Al$_{3}$Ni$_{4}$Pt$_{2}$Au$_{6}$ [Fmm2]; ML-r2SCAN; B 175 GPa
Ba6CaMg [I4/mmm]; ML-r2SCAN; B 9 GPa
Cu$_{2}$WPt$_{9}$ [P4/mmm]; ML-r2SCAN; B 259 GPa
Cs$_{2}$CaLaCu$_{14}$Bi [P4mm]; ML-r2SCAN+rVV10; B 36 GPa
Si$_{6}$IrRh [C2/m]; ML-r2SCAN; B 156 GPa
Mg$_{7}$Ta$_{6}$Nb$_{5}$Au$_{3}$ [F$\bar{4}$3m]; ML-r2SCAN; B 130 GPa
Zn3Ag2Ni2 [Cmmm]; ML-r2SCAN; B 124 GPa
La$_{28}$Tm$_{6}$Ga$_{22}$Cu$_{7}$Ni$_{2}$ [P4/mmm]; ML-r2SCAN; B 55 GPa
ScPdF$_{6}$ [Pbcm]; ML-r2SCAN; B 31 GPa
AuO [Cmcm]; ML-r2SCAN; B 85 GPa
Y2Fe4AsP3 [P-4m2]; ML-r2SCAN; B 107 GPa
Ca$_{2}$Pd$_{5}$Pt$_{5}$ [Pmmm]; ML-r2SCAN; B 155 GPa
Nb$_{8}$Cr$_{2}$Fe$_{10}$MoRh$_{7}$ [P1]; ML-r2SCAN; B 198 GPa
Hf$_{3}$CoC$_{4}$ [C2/m]; ML-r2SCAN; B 249 GPa
LaNiSn$_{3}$ [Cmmm]; ML-r2SCAN; B 76 GPa
Ca$_{2}$V$_{2}$ZnSb$_{2}$O$_{13}$ [P$\bar{1}$]; ML-r2SCAN; B 90 GPa